Estimated by a model fitted to DFT

{"compound": "cubic FeSi(110) covered by cubic Cu(110)", "method": "ML-estimated r²SCAN+rVV10", "remark": "this method failed a lab check: work of separation", "work of separation [J/m²]": 3.52}
{"compound": "cubic TiW(111) [bcc (111)] covered by orthorhombic ZrPtGe(001)", "method": "ML-estimated r²SCAN+rVV10", "work of separation [J/m²]": 4.66}
{"compound": "monoclinic SrSiO3(10-1) covered by orthorhombic BiF3(100)", "method": "ML-estimated r²SCAN+rVV10", "work of separation [J/m²]": 1.01}
{"compound": "hexagonal Pd2Ge(10-10) covered by cubic Cu(111)", "method": "ML-estimated r²SCAN+rVV10", "work of separation [J/m²]": 2.92}
{"compound": "cubic PaN(111) covered by tetragonal Ta2B(001)", "method": "ML-estimated r²SCAN+rVV10", "work of separation [J/m²]": 4.12}
{"compound": "tetragonal NbPd3(001) covered by tetragonal NbGa3(101)", "method": "ML-estimated r²SCAN+rVV10", "work of separation [J/m²]": 3.76}
{"compound": "hexagonal CoSn(10-10) covered by cubic YZn(111)", "method": "ML-estimated r²SCAN+rVV10", "work of separation [J/m²]": 3.07}
{"compound": "tetragonal Cu2CdSnTe4(001) covered by tetragonal AgLaOS(001)", "method": "ML-estimated r²SCAN+rVV10", "work of separation [J/m²]": 0.91}
{"compound": "orthorhombic IrGe(011) covered by orthorhombic ScGe(001)", "method": "ML-estimated r²SCAN+rVV10", "work of separation [J/m²]": 2.67}
{"compound": "P4/nmm TaMoN(001) on F-43m TmNiSb(110)", "method": "ML-estimated r²SCAN+rVV10", "remark": "this method failed a lab check: work of separation", "work of separation [J/m²]": 1.76}
{"compound": "Ni(111) on TaN-ended Ta2N(10−11) (ε-Fe2N structure)", "method": "ML-estimated r²SCAN+rVV10", "remark": "this method has passed no lab check, and failed one on pairs that react", "work of separation [J/m²]": 3.39}
{"compound": "orthorhombic LaYO3(001) covered by cubic PbS(100)", "method": "ML-estimated r²SCAN+rVV10", "work of separation [J/m²]": 0.93}
{"compound": "P6/mmm ScB2(0001) on P63/mmc MoTe2(0001)", "method": "ML-estimated r²SCAN+rVV10", "remark": "this method failed a lab check: work of separation", "work of separation [J/m²]": 1.54}
{"compound": "tetragonal NbP(001) covered by hexagonal ThIr5(10-10)", "method": "ML-estimated r²SCAN+rVV10", "work of separation [J/m²]": 5.14}
{"compound": "cubic YN(100) covered by rhombohedral Sr3P2O8(01-12)", "method": "ML-estimated r²SCAN+rVV10", "work of separation [J/m²]": 0.86}
{"compound": "cubic NdHg(100) covered by cubic Pd(111)", "method": "ML-estimated r²SCAN+rVV10", "work of separation [J/m²]": 3.95}
{"compound": "Pnma CoB(110) on I-4 Cu2ZnSnSe4(100)", "method": "ML-estimated r²SCAN+rVV10", "remark": "this method failed a lab check: work of separation", "work of separation [J/m²]": 1.99}
{"compound": "P-3m1 Co2AlSi2(0001) on Cmc21 WP2(111)", "method": "ML-estimated r²SCAN+rVV10", "work of separation [J/m²]": 2.44}
{"compound": "orthorhombic ZrO2(100) covered by cubic SmRh(100)", "method": "ML-estimated r²SCAN+rVV10", "remark": "this method failed a lab check: work of separation", "work of separation [J/m²]": 2.32}
{"compound": "cubic YN(100) covered by tetragonal BaWO4(001)", "method": "ML-estimated r²SCAN+rVV10", "work of separation [J/m²]": 0.79}
{"compound": "cubic Ag(100) covered by hexagonal Y5Ge3(0001)", "method": "ML-estimated r²SCAN+rVV10", "work of separation [J/m²]": 2.03}
{"compound": "tetragonal ThOS(001) covered by tetragonal AlGaAs2(100) [zincblende (110)]", "method": "ML-estimated r²SCAN+rVV10", "work of separation [J/m²]": 0.85}
{"compound": "Cu(111) on Re-terminated ReB2(0001)", "method": "ML-estimated r²SCAN+rVV10", "remark": "this method has passed no lab check, and failed one on pairs that react", "work of separation [J/m²]": 4.06}
{"compound": "tetragonal La2BiO2(101) covered by tetragonal YSi2(101)", "method": "ML-estimated r²SCAN+rVV10", "work of separation [J/m²]": 1.84}
{"compound": "Nb(110) on WC-terminated W2C(110)", "method": "ML-estimated r²SCAN+rVV10", "remark": "this method has passed no lab check, and failed one on pairs that react", "work of separation [J/m²]": 4.92}
{"compound": "rhombohedral SrCN2(11-20) covered by tetragonal CuInS2(101)", "method": "ML-estimated r²SCAN+rVV10", "work of separation [J/m²]": 1.21}
{"compound": "cubic Pt(111) covered by orthorhombic Nb3B4(001)", "method": "ML-estimated r²SCAN+rVV10", "work of separation [J/m²]": 5.43}
{"compound": "cubic CuI(100) covered by cubic TiC(100)", "method": "ML-estimated r²SCAN+rVV10", "remark": "this method failed a lab check: work of separation", "work of separation [J/m²]": 0.84}
{"compound": "SiC(110) [F-43m] covered by hexagonal Be(10-11)", "method": "ML-estimated r²SCAN+rVV10", "remark": "this method failed a lab check: work of separation", "work of separation [J/m²]": 3.01}
{"compound": "orthorhombic TlF3(010) covered by tetragonal Cu2CdSnTe4(101)", "method": "ML-estimated r²SCAN+rVV10", "work of separation [J/m²]": 1.11}
{"compound": "orthorhombic AlGaN2(010) [wurtzite (10-10)] covered by orthorhombic TaB(010)", "method": "ML-estimated r²SCAN+rVV10", "remark": "this method failed a lab check: work of separation", "work of separation [J/m²]": 3.49}
{"compound": "cubic LiCl(100) covered by cubic NdB6(111)", "method": "ML-estimated r²SCAN+rVV10", "remark": "this method failed a lab check: work of separation", "work of separation [J/m²]": 0.36}